Estimated by a model fitted to DFT

Task: estimate the ML-estimated HSE06 result for vacancy-mediated Nb diffusion in SiC in P63mc (4H, on Si's site, paired with a vacancy of Si, charge -2).
Answer: rate-limiting migration barrier 3.55 eV